Rough figures, taken from calculations and perturbed at random

Task: estimate the approximate DFT-HSE06 result for a complex of carbon replacing aluminum and lanthanum replacing aluminum (C_Al–La_Al) in sapphire (Al2O3).
Answer: binding energy E_b ((C_Al-La_Al)[0] from C_Al[0] + La_Al[0], energy released on pairing) 1 eV

Task: estimate the approximate DFT-HSE06 result for a complex of carbon replacing oxygen and tantalum replacing hafnium (C_O–Ta_Hf) in baddeleyite-type HfO2 (remark: C_O–Ta_Hf(+7) may not be converged; the host may rearrange around C_O(+6); C_O(+6) may not be converged).
Answer: binding energy E_b ((C_O-Ta_Hf)[7+] from C_O[6+] + Ta_Hf[1+], energy released on pairing) -1.66 eV